# Properties predicted by machine learning for real and hypothetical materials

ML-r2SCAN run on Bi3N2Cl2 in R-3m finished: estimated VBM–CBM gap = 0.0 eV
ML-r2SCAN+rVV10 with HSE06 band edges run on Xe(100) on trigonal Si3N4(10-10) finished: valence band discontinuity ΔEv (positive if higher in Xe) = -1.7 eV